At the ML-r2SCAN+U and HSE06 level, zinc tantalate [P42/mnm] shows a static relative permittivity of 39.
According to ML-PBEsol + SOC, Zr5Hf3N [P63/mcm] has a ρ(300 K) of 121 μΩ cm.
At the ML-r2SCAN with HSE06 band edges level, the point defect Al_Hf in Ca2Ga2Hf2O9 [Pbcn] (remark: further charges may be stable) shows a transition level ε(−/0) measured from the VBM of 1.6 eV.
At the ML-r2SCAN meta-GGA level, YBiAlRhO6 [P-1] shows a r2SCAN electronic dielectric constant of 6.1.
At the ML-r2SCAN+rVV10 level, melt-quenched amorphous (SnO2)0.586(Ga2O3)0.149(ZnO)0.264 (remark: a learned potential made the glass) shows an E of 122 GPa.
According to ML-HSE06 + SOC, Al0.25Ga0.75Sb/Zn0.1875Mg0.8125Se on GaSb(001) (remark: this method failed a lab check) has a valence band lineup (Al0.25Ga0.75Sb measured from Zn0.1875Mg0.8125Se) of 2.0 eV.
According to ML-r2SCAN meta-GGA, the point defect V_Ge^0 in Ge3WN6 [P3m1] (Ge-rich chemical potentials) has a defect formation enthalpy ΔHf of 4.5 eV.
According to an ML model of a dielectric-dependent hybrid + SOC, the interface of BiScO3 with LaY0.5Al0.5O3 (substrate: SrTiO3(001)) (remark: this method failed a lab check) has a conduction band lineup (LaAl0.5Y0.5O3 measured from BiScO3) of 2.2 eV.
According to ML-HSE06 + SOC, GaAs0.9375Sb0.0625/GaAs0.75P0.25 on GaAs(001) (remark: this method failed a lab check) has a valence band lineup (GaAs0.9375Sb0.0625 measured from GaAs0.75P0.25) of 0.2 eV.
According to ML-r2SCAN meta-GGA, Zn2Al2O5 [Pmc21] has a shear modulus of elasticity of 67 GPa.
According to ML-r2SCAN+rVV10, SbN2Se2 [C2/m] has a B0 of 18 GPa.
According to ML-r2SCAN meta-GGA, α-FeSi2 in contact with AlGaN2(000-1) has an interfacial energy of 0.8 J m-2.
At the ML-r2SCAN+rVV10 level, the Na–Pa antisite pair in Na2PaBr6 [P42/mnm] (charge: 0) shows a formation energy of a close antisite pair of 2.6 eV.
According to ML-r2SCAN meta-GGA, the (110) facet of SrSi2O5 [Cmcm] has a VBM depth below vacuum of 6.2 eV.
At the ML-r2SCAN+rVV10 level, Rb3Bi2AuSe6 [C2/m] shows a hole eff. mass of 1.3 m_e.
At the ML model of a dielectric-dependent hybrid + SOC level, the interface of β-Al1.5In0.25Ga0.25O3 with β-Ga1.25Al0.75O3 (substrate: β-Al0.5In0.25Ga1.25O3(001)) (remark: this method failed a lab check) shows a valence band lineup (β-Al1.5In0.25Ga0.25O3 measured from β-Al0.75Ga1.25O3) of -0.2 eV.
At the ML-HSE06 + SOC level, the interface of GaP0.4375As0.5625 with In0.25Al0.6875Ga0.0625As0.375P0.625 (substrate: GaAs(001)) (remark: this method failed a lab check) shows a conduction band lineup (In0.25Al0.6875Ga0.0625As0.375P0.625 measured from GaAs0.5625P0.4375) of -0.2 eV.
According to ML-HSE06 hybrid DFT, Mg6Ni3Si46 [Pm-3] has an estimated E_gap of 0.0 eV.
At the ML-r2SCAN meta-GGA level, KGd3O4Br2 [P4/mmm] shows an isotopically pure average lattice thermal conductivity at room temperature (r2SCAN, BTE) of 3 W m-1 K-1.
According to ML-r2SCAN meta-GGA, the (001) facet of Sc3Co2Ge3 [Cmcm] has a vacuum work function of 3.5 eV.
At the ML-r2SCAN meta-GGA level, the (0001) surface of Ta2CAs2 [P-3m1] shows an E_surf of 0.1 J m-2.
At the ML-r2SCAN meta-GGA level, the point defect V_O^0 in Ca2Sc6C4O9 [Fm-3m] (O-rich chemical potentials) shows a defect formation enthalpy ΔHf of 6.3 eV.
According to ML-r2SCAN meta-GGA, GdSi2 on GaN(0001) has an interfacial energy of 0.4 J m-2.
At the ML-r2SCAN+rVV10 level, PtAl(100) covered by ScAlN2(010) [wurtzite (10-10)] (remark: this method failed a lab check) shows an ideal work of separation (W_sep) of 2.3 J m-2.